Rough figures, taken from calculations and perturbed at random.

We report the approximate hybrid DFT (HSE06) E_b for neutral defects (positive means attraction) for the C-vacancy pair (C_Si–V_Ge) in zinc-blende Si0.5Ge0.5 (F-43m, chemically ordered alloy) (remark: C_Si–v_Ge(0) can rearrange into a lower defect; C_Si(0) can rearrange into a lower defect; v_Ge(0) can rearrange into a lower defect) as 0.0 eV.
For reference, the approximate hybrid DFT (HSE06) E_b for neutral defects (positive means attraction) for the F-F pair (F_O–F_O) in α-SnO is about -0.58 eV.
Approximate hybrid DFT (HSE06) puts the E_b for neutral defects (positive means attraction) for the Sc-Ti pair (Sc_Si–Ti_Si) in 4H-SiC (P63mc) at 0.0 eV.
The approximate hybrid DFT (HSE06) E_b for neutral defects (positive means attraction) for the Be-Ge pair (Be_Ga–Ge_Ga) in wurtzite GaN (P63mc) is 3.44 eV.
Entry for the Be-vacancy pair (Be_B–V_As) in cubic BAs (remark: Be_B–v_As can rearrange into a lower defect; v_As(0) can rearrange into a lower defect): approximate hybrid DFT (HSE06) E_b for neutral defects (positive means attraction) = 2.0 eV.
This section concerns the F-vacancy pair (F_O–V_Mg) in rock-salt MgO, whose E_b for neutral defects (positive means attraction) in approximate hybrid DFT (HSE06) is 6.7 eV.
Question: For the Li-Li pair (Li_Ga–Li_Ga) in wurtzite GaN (P63mc) (remark: the host may rearrange around Li_Ga–Li_Ga(0)), what is the E_b for neutral defects (positive means attraction) in approximate hybrid DFT (HSE06)? Answer: about 1.7 eV.
Entry for the Sn-O pair (Sn_Si–O_i) in α-quartz SiO2: approximate hybrid DFT (HSE06) E_b for neutral defects (positive means attraction) = about 0.14 eV.
Evaluating the E_b for neutral defects (positive means attraction) for the F-Ti pair (F_O–Ti_Zr) in monoclinic ZrO2 with approximate hybrid DFT (HSE06) gives about 1.35 eV.
In the case of the Mg-Se pair (Mg_Ga–Se_As) in zinc-blende GaAs (F-43m), the E_b for neutral defects (positive means attraction) from approximate hybrid DFT (HSE06) is about 1.8 eV.
For interstitial O next to interstitial O in bixbyite In2O3 (Ia-3), the approximate hybrid DFT (HSE06) E_b for neutral defects (positive means attraction) is -0.2 eV.
